{"formula": "monoclinic Y2Pt4Al3Ga", "sg": "P2/m", "xc": "ML-r²SCAN", "formation energy from the elements [eV/atom]": -1.16}
{"formula": "amorphous Ni80Ba14Sc6 oxide", "xc": "ML-r2SCAN+rVV10", "remark": "a learned potential made the glass", "gravimetric density [g/cc]": 5.55}
{"formula": "amorphous Zr51N49", "xc": "ML-r²SCAN", "remark": "a learned potential made the glass", "gravimetric density [g/cc]": 6.29}
{"formula": "ZrSiSe–1L MoTe2 interface", "xc": "ML-r2SCAN+rVV10", "unrelaxed interfacial cleavage energy [J/m²]": 0.31}